# Values estimated by a neural network for materials that may not exist (not first-principles results)

When PdAuGa2 [C2/m] is calculated with ML-r²SCAN, the root-mean-square Fermi velocity is 10 ×10⁵ m/s.
When Zr3TaAl3Si2 [P-62m] is calculated with ML-r²SCAN, the root-mean-square Fermi velocity is 2.8 ×10⁵ m/s.
When Hf4Ta15Fe4Ge6W [P4/mmm] is calculated with ML-r²SCAN, the root-mean-square Fermi velocity is 2.7 ×10⁵ m/s.
When Sr11Ce3TiBi5P10 [P6_3/mcm] is calculated with ML-r2SCAN+rVV10, the root-mean-square Fermi velocity is 2.1 ×10⁵ m/s.